Estimated by a model fitted to DFT

Task: estimate the surrogate r2SCAN+rVV10 result for Tc(10-11) [P6_3/mmc]/NbAs(103) [I4_1md].
Answer: work of separation 3.71 J/m²

Task: estimate the surrogate r2SCAN+rVV10 result for diamond-structured C(001) with a Mg(0001) overlayer (remark: this method failed its lab check).
Answer: work of separation 2.37 J/m²

Task: estimate the surrogate r2SCAN+rVV10 result for β-gallia-structured Ga2O3(010) with a Co(0001) overlayer (remark: this method failed a lab check: a work of adhesion's change between two substrates).
Answer: work of separation 2.11 J/m²

Q: What does surrogate r2SCAN+rVV10 give for TiB2(10-11) [P6/mmm]/CaMg2Sb2(0001) [P-3m1] (remark: this method failed a lab check: work of separation)?
A: The work of separation is 1.45 J/m².

Task: estimate the surrogate r2SCAN+rVV10 result for PdAs2(100) [Pa-3]/LiBr(100) [Fm-3m] (remark: this method failed a lab check: work of separation).
Answer: work of separation 0.3 J/m²

Q: What does surrogate r2SCAN+rVV10 give for Ti3SiC2(0001) [P6_3/mmc]/IrO2(110) [P4_2/mnm]?
A: The work of separation is 5.73 J/m².

Task: estimate the surrogate r2SCAN+rVV10 result for Sb(0001) [R-3m]/Cs(111) [Im-3m].
Answer: work of separation 0.55 J/m²

Q: What does surrogate r2SCAN+rVV10 give for BaNb4O6(100) [P4/mmm]/MgO(100) [Fm-3m] (remark: this method failed a lab check: work of separation)?
A: The work of separation is 2.58 J/m².

Task: estimate the surrogate r2SCAN+rVV10 result for Rh(111) [Fm-3m]/HfB2(11-20) [P6/mmm].
Answer: work of separation 5.3 J/m²

Q: What does surrogate r2SCAN+rVV10 give for P212121 BeO2H2(011) on Pnma Ca2Ge(001)?
A: The work of separation is 0.73 J/m².

Q: What does surrogate r2SCAN+rVV10 give for V5Si3(110) [I4/mcm]/ScNi2(100) [Fd-3m]?
A: The work of separation is 4.45 J/m².

Task: estimate the surrogate r2SCAN+rVV10 result for R-3m Sb(0001) on P-3m1 MgBr2(0001) (remark: this method failed a lab check: work of separation).
Answer: work of separation 0.19 J/m²